Estimates for ideal, clean interfaces

Task: estimate the ML-predicted r²SCAN+rVV10 result for the hexagonal TaB2(10-12)/cubic CsH(100) interface (remark: this method failed a lab check: work of separation).
Answer: separation work 1.36 J m⁻²

Q: What does ML-predicted r²SCAN+rVV10 give for Pm-3m TiRu(110) on Fd-3m LaPt2(110)?
A: The separation work is 3.81 J m⁻².

Task: estimate the ML-predicted r²SCAN+rVV10 result for the body-centered tetragonal In(101)/bcc Nb(110) interface.
Answer: separation work 2.65 J m⁻²

Task: estimate the ML-predicted r²SCAN+rVV10 result for the rhombohedral CsGeI3(11-20)/orthorhombic BaZnF4(010) interface.
Answer: separation work 0.23 J m⁻²